Estimates from a network trained on simulations for materials that may not exist (not first-principles results)

[ML-r2SCAN] YbZrZn17 (space group R3m): rigidity modulus = 61 GPa
[ML-r2SCAN+rVV10] Mg2In4Bi3 (space group P-1): rigidity modulus = 8.7 GPa
[ML-r2SCAN] palladium copper selenide (Pd2CuSe) (space group P4/mmm, no. 123): rigidity modulus = 24.8 GPa
[ML-r2SCAN+U+rVV10] CuSn(GaO3)2 (space group R-3, no. 148): rigidity modulus = 65 GPa